Read every value below as a machine-learned estimate of what the stated method would give, not as a calculation or measurement. Some random noise has been added.

Estimated neutral complex binding energy for a complex of the S_O substitutional defect and Pd on the Ti sublattice at nearest-neighbour separation in tetragonal SrTiO3 (ML-HSE06): 1.1 eV.
For Pd(111) deposited over N impurities at 1.0e15 cm⁻² on baddeleyite-type HfO2(111) (remark: this method failed a lab check: a work of adhesion's change between two substrates), the work of adhesion (energy per area to part the interface into relaxed surfaces, leaving the impurity where the energy is lower) at the ML-r2SCAN+rVV10 level of theory is 0.4 J/m².
Applied to a single Cu interstitial and an empty Ga lattice site in adjacent positions in the InGaAs2 (P-4m2) lattice (remark: all defects neutral), ML-HSE06 gives the defect-pair binding energy as about 2.9 eV.
Applied to the C interstitial at the interface that Si(111) forms with Zr (hcp) (remark: an idealized interface), ML-r2SCAN gives the bulk-to-interface segregation energy as -3.13 eV.
